CaSb in P4/mmm was studied in ML-r2SCAN+rVV10, where its density of electronic states at εF equals 0.278 per eV per atom.
La2Ca4Si3Sb in P-4m2 was studied in ML-r2SCAN, where its density of electronic states at εF equals 0.355 per eV per atom.
Within ML-r2SCAN+rVV10, SbAs2P in R3m is found to have a density of electronic states at εF of 0.101 per eV per atom.
Within ML-r2SCAN+rVV10, AuSrBiRh in R3m is found to have a density of electronic states at εF of 0.542 per eV per atom.
Hf4Nb2S3C3 in C2/c was studied in ML-r2SCAN, where its density of electronic states at εF equals 0.267 per eV per atom.
Within ML-r2SCAN, HfMgIn4 in Immm is found to have a density of electronic states at εF of 0.400 per eV per atom.
Mg2ZrSi2SnIr6 in Pmm2 was studied in ML-r2SCAN, where its density of electronic states at εF equals 0.263 per eV per atom.
CuAu2Si4 in C2/m was studied in ML-r2SCAN, where its density of electronic states at εF equals 0.248 per eV per atom.
Cr2Ni9Al in P4/mmm was studied in ML-r2SCAN, where its density of electronic states at εF equals 0.94 per eV per atom.
Within ML-r2SCAN, La4MgTiCo2 in Cmmm is found to have a density of electronic states at εF of 0.87 per eV per atom.
Within ML-r2SCAN, Ba2PdAg in Fm-3m is found to have a density of electronic states at εF of 0.649 per eV per atom.
Within ML-r2SCAN, Mn3GaCu2Ni3Pd3 in Pmmn is found to have a density of electronic states at εF of 0.346 per eV per atom.
La3Pa2Cu3Ge10Pd3 in Amm2 was studied in ML-r2SCAN, where its density of electronic states at εF equals 0.448 per eV per atom.
Ti2IrB2 in Pnnm was studied in ML-r2SCAN, where its density of electronic states at εF equals 0.456 per eV per atom.
ErSnRuC in Cm was studied in ML-r2SCAN, where its density of electronic states at εF equals 0.382 per eV per atom.
MgHfIr2 in Fm-3m was studied in ML-r2SCAN, where its density of electronic states at εF equals 0.0654 per eV per atom.